Rh(111) on LaAlO3(10−10) (rhombohedral perovskite structure) by ML-r2SCAN+rVV10 (remark: this method failed a lab check) => work of separation 1.25 J/m²
monoclinic Ti3OW(001) surface in C2/m, monoclinic by ML-r2SCAN meta-GGA => work function 3.64 eV
monoclinic Sr6Ga14Fe7Co9Ni in C2/m, monoclinic by ML-r2SCAN meta-GGA => plasma frequency 2.29 eV
triclinic FrLaMo2O8 in P-1, triclinic by ML-HSE06 hybrid DFT => estimated band gap 5.23 eV
tetragonal Ru6Au7Ge2Si3 in P4/mmm, tetragonal by ML-r2SCAN meta-GGA => estimated band gap 0.00 eV
triclinic Li3As3H6RuPt(001) surface in P-1, triclinic, from the bulk band edges by ML-HSE06 hybrid DFT => ionization energy 4.65 eV
amorphous Ta64Ge36 oxide by ML-r2SCAN with HSE06's shift (remark: a learned potential made the glass; this method failed a lab check) => estimated Tauc gap 4.92 eV
CaZn2P2(10-11) [P-3m1]/HfO2(001) [P42/nmc] interface by ML-r2SCAN+rVV10 with HSE06 band edges => valence offset (film less substrate) 4.76 eV